formula & space group & case & method & remark & result \\
\hline
stack of two Nb$_3$RhO$_8$ monolayers & - & - & ML-r²SCAN+rVV10 & this method failed a lab check & work of adhesion 0.44 J m-2 \\
hexagonal Nb$_4$GaC$_3$ & P6$_3$/mmc & - & ML-r²SCAN+rVV10 & - & G 155 GPa \\
Sr3RhN3 & P63/m & - & ML-DFT (r2SCAN) & - & predicted VBM–CBM gap 0.0 eV \\
HfTiRe & Imma & - & ML-DFT (PBEsol) & - & room-temperature resistivity 42 μΩ·cm \\
ScLa3Ir4 & Pm & - & ML-DFT (r2SCAN) & - & free-carrier plasma frequency 2.8 eV \\
monoclinic ordered ZrTe$_{0.5}$S$_{1.5}$ & Pm & S monovacancy & ML-DD-RSH-CAM & further charges may be stable & (0/-1) acceptor level above the valence band 0.9 eV \\
LiMnSi2O6 & P-1 & at 300 K & ML-r²SCAN+U & - & lattice contribution to thermal conductivity in the isotopically pure limit 6 W/(m·K) \\
stack of two PdBr$_2$ monolayers & - & - & ML-r²SCAN+rVV10 & this method failed a lab check & work of adhesion 0.26 J m-2 \\
monoclinic LaBi$_3$O$_6$ & P2$_1$/m & Bi antisite on the O site & ML-r²SCAN+rVV10 with HSE06 band edges & further charges may be stable & (0/-1) acceptor level above the valence band 1.9 eV \\
Se-As-Ge-S glass (26 at.% As, 20 at.% Ge and 8 at.% S, balance Se) & - & - & ML-r²SCAN+D3 & a learned potential made the glass & predicted E$_g$ excluding tail states 1.7 eV \\
TiRu(110)/MgBe$_2$N$_2$(0001) stack, fit 4 & - & - & ML-r²SCAN+rVV10 with HSE06 band edges & this method failed a lab check & Schottky barrier Φ$_n$ 3.2 eV \\
cubic ZrRh$_3$B (110) & Pm$\bar{3}$m & - & ML-DFT (r2SCAN) & - & HCOO adsorption energy using the regularized-restored SCAN (r²SCAN) functional -3.0 eV \\